Estimates, from a fitted model

# ML-estimated band gap [eV]; ML-estimated volume per atom [Å³]; ML-estimated formation enthalpy per atom [eV/at.]; ML-estimated thermal conductivity [W m⁻¹ K⁻¹]; ML-estimated bulk modulus K [GPa]
Ba9Zr3V2O20: 2.38, 16.41, -3.3, 1.33, 99
CuGa0.93In0.07Se2 (space group #122): 1.61, 22.0, -0.57, 4.20, 65
Ti3SnO8: 3.19, 10.76, -2.9, 7.2, 206
DyNiTe2BrO6: 3.16, 16.60, -1.8, 1.48, 48.6
ClPO5: 6.69, 14.29, -0.9, 2.61, 18.0
Cs9Ca2Sb5Se3O11: 2.80, 26.6, -1.8, 0.64, 25.6
FeSbTe3: 0.29, 27.7, -0.14, 1.26, 31.6
Na4Zr2S11: 2.38, 21.8, -1.3, 1.73, 34.3
In0.92Ba0.08F3: 6.62, 14.39, -2.9, 2.50, 23.6
PdH9C4Cl3 (space group #11): 3.63, 12.00, -0.22, 2.03, 10.2
Bi2Cu0.15S0.45Se2.55: 0.61, 27.8, -0.32, 0.63, 39.5
Sr2LaNbO6: 3.99, 14.84, -3.3, 1.70, 125
SrEuTi2O6: 1.99, 12.01, -3.5, 2.83, 175
Rb1.54Cu3.11Ti4.89O16: 1.76, 12.69, -2.4, 2.53, 100
MgMn2S3: 2.94, 18.13, -1.3, 2.67, 69
RbLuTe2: 2.49, 35.7, -1.5, 1.68, 30.7
HfAg2Te3: 0.51, 27.1, -0.53, 0.484, 36.7
SrIr4In2Si4: 0.32, 17.82, -0.69, 4.26, 158
Gd2Hf1.2Ti0.8O7: 3.96, 12.78, -3.7, 1.40, 174
Nb3Tl3Se2PdS8: 1.03, 23.4, -0.78, 0.89, 34.9
Zn0.86Mn0.14S: 3.47, 19.94, -1.0, 4.75, 74
Ba3InO4Cl (space group #140): 3.91, 20.1, -2.7, 1.48, 65
CuTl2In3Se6: 1.34, 27.6, -0.54, 0.53, 30.3
Ce(GaTe2)3: 0.90, 31.3, -0.79, 0.85, 32.8